Predictions of a model fitted to DFT for possibly hypothetical materials (not calculations):

Calculations on a Mg/AlGaSb2 (001) Schottky junction with ML-DFT (r2SCAN) yield an interfacial energy of 0.07 J/m2.
Calculations on amorphous Ti54Si46 oxynitride with 18% N with ML-DFT (r2SCAN) (remark: a learned potential made the glass) yield a predicted electronic gap counting tail states of 2.15 eV.
Calculations on CuV2O6 [Pc] with ML-r2SCAN+U yield an electron effective mass m* of 6.0 m0.
With an ML model of a learned potential, we obtain for a-Si0.58Sr0.27La0.15O1.655 a volumetric mass density of 3.62 g/cm^3.
With ML-r2SCAN+D3, we obtain for a-Ge0.12As0.26Te0.21Se0.41 (remark: a learned potential made the glass) a predicted E_gap (excl. tail states) of 1.43 eV.
With ML-DFT (r2SCAN), we obtain for Th3Ta3InAu9 [P3m1] an E_form of -0.42 eV per atom.
Calculations on a crystalline Nb3SnC4 electrode on Al2O3, with 2 O/nm² at the interface with ML-DFT (r2SCAN) (remark: a learned potential made the glass) yield an unrelaxed work of separation of 2.11 J/m2.
With ML-DFT (r2SCAN), we obtain for Ni4PtIn [P21/m] a modulus of rigidity (G) of 64 GPa.
Calculations on the (101) surface plane of tetragonal YMn4Ge6 [No. 121] with ML-DFT (r2SCAN) yield a work function of 4.21 eV.
Calculations on the neutral O vacancy (V_O) in monoclinic BaWO3(SeO3) [No. 14] (O-rich) with ML-DFT (r2SCAN) yield a ΔEf of 2.58 eV.
With ML-r2SCAN+rVV10, we obtain for rhombohedral MgGaAsSe [No. 160] a modulus of rigidity (G) of 28.7 GPa.
With ML-DFT (r2SCAN), we obtain for monoclinic HfNF [No. 14] an electron effective mass m* of 1.04 m0.